monolayer PbI2 in contact with TiSe2 by ML-r2SCAN+rVV10 => unrelaxed work of separation 0.20 J/m²
monolayer SnSe in contact with NiSi2(111) by ML-r2SCAN+rVV10 => unrelaxed work of separation 0.98 J/m²
monolayer Bi2Se3 in contact with Al(110) by ML-r2SCAN+rVV10 => unrelaxed work of separation 1.12 J/m²
monolayer GeS in contact with ZrC(100) by ML-r2SCAN+rVV10 => unrelaxed work of separation 1.03 J/m²
monolayer GaTe in contact with Cd(10-10) by ML-r2SCAN+rVV10 => unrelaxed work of separation 0.32 J/m²
monolayer WSi2N4 in contact with Nb2CS2 by ML-r2SCAN+rVV10 => unrelaxed work of separation 0.34 J/m²
monolayer GaTe in contact with Ag(110) by ML-r2SCAN+rVV10 => unrelaxed work of separation 0.64 J/m²
monolayer BiOI in contact with Ga(010) by ML-r2SCAN+rVV10 => unrelaxed work of separation 0.26 J/m²
monolayer ZrS2 in contact with Au(111) by ML-r2SCAN+rVV10 => unrelaxed work of separation 0.62 J/m²
monolayer HfSe2 in contact with 1T-TaS2 by ML-r2SCAN+rVV10 => unrelaxed work of separation 0.27 J/m²
monolayer WSe2 on CuZn(110) by ML-r2SCAN+rVV10 => unrelaxed work of separation 0.56 J/m²
monolayer GaSe in contact with Ag(111) by ML-r2SCAN+rVV10 => unrelaxed work of separation 0.50 J/m²
monolayer α-In2Se3 (octahedral In down) in contact with Ir(100) by ML-r2SCAN+rVV10 => unrelaxed work of separation 3.50 J/m²
monolayer MoSSe (S side down) in contact with Al(111) by ML-r2SCAN+rVV10 => unrelaxed work of separation 0.47 J/m²
monolayer SnSe2 in contact with IrO2(110) by ML-r2SCAN+rVV10 => unrelaxed work of separation 0.70 J/m²
monolayer MoSSe (Se side down) on PtTe by ML-r2SCAN+rVV10 => unrelaxed work of separation 0.34 J/m²
monolayer InSe in contact with Mo(110) by ML-r2SCAN+rVV10 => unrelaxed work of separation 4.13 J/m²
monolayer HfSe2 on Y(10-10) by ML-r2SCAN+rVV10 => unrelaxed work of separation 2.08 J/m²
monolayer HfS2 in contact with Tl(0001) by ML-r2SCAN+rVV10 => unrelaxed work of separation 0.56 J/m²
monolayer PtSe2 in contact with Ru(10-10) by ML-r2SCAN+rVV10 => unrelaxed work of separation 2.58 J/m²
monolayer InSe in contact with W(110) by ML-r2SCAN+rVV10 => unrelaxed work of separation 4.24 J/m²
monolayer GaTe in contact with Pt3Sn(111) by ML-r2SCAN+rVV10 => unrelaxed work of separation 0.92 J/m²
monolayer MoS2 on TaS2 by ML-r2SCAN+rVV10 => unrelaxed work of separation 0.32 J/m²
monolayer GeSe on Ca2N by ML-r2SCAN+rVV10 => unrelaxed work of separation 2.25 J/m²
monolayer TiS3 in contact with Pt(111) by ML-r2SCAN+rVV10 => unrelaxed work of separation 1.56 J/m²
monolayer SnS in contact with IrTe2 by ML-r2SCAN+rVV10 => unrelaxed work of separation 0.39 J/m²
monolayer phosphorene in contact with CuZn(110) by ML-r2SCAN+rVV10 => unrelaxed work of separation 1.00 J/m²
monolayer MoSi2N4 on Al(100) by ML-r2SCAN+rVV10 => unrelaxed work of separation 0.30 J/m²
monolayer ZrSe2 in contact with As(0001) by ML-r2SCAN+rVV10 => unrelaxed work of separation 0.30 J/m²
monolayer MoS2 in contact with Ta(110) by ML-r2SCAN+rVV10 => unrelaxed work of separation 2.43 J/m²
monolayer arsenene in contact with VTe2 by ML-r2SCAN+rVV10 => unrelaxed work of separation 0.26 J/m²
monolayer WSi2N4 in contact with Ag(100) by ML-r2SCAN+rVV10 => unrelaxed work of separation 0.43 J/m²